Estimated by a model fitted to DFT

| Formula | Method | Separation work [J/m2] |
|---|---|---|
| CaCu5-type ThIr₅(112̄1) covered by rhombohedral Ni₃C(011̄2) | estimated r²SCAN+rVV10 | 4.46 |
| cubic FeNi₃(100) covered by tetragonal TiGa₃(001) | estimated r²SCAN+rVV10 | 4.72 |